Estimated by a model fitted to DFT

compound & functional & remark & work of separation per unit area [J/m²] \\
\hline
P21/m TaSe3(001) on Cmc21 HfGeTe4(010) & estimated r²SCAN+rVV10 & this method failed a lab check: work of separation & 0.22 \\
Cu$_2$CdGeSe$_4$(001) [I$\bar{4}$2m] on BeTe(100) [F$\bar{4}$3m] & estimated r²SCAN+rVV10 & - & 0.88 \\
Fm-3m CoSi2(111) on Pm-3m PrCd(110) & estimated r²SCAN+rVV10 & - & 2.67 \\
Pt(111) [Fm$\bar{3}$m] on YI$_3$(0001) [R$\bar{3}$] & estimated r²SCAN+rVV10 & this method failed a lab check: work of separation & 0.59 \\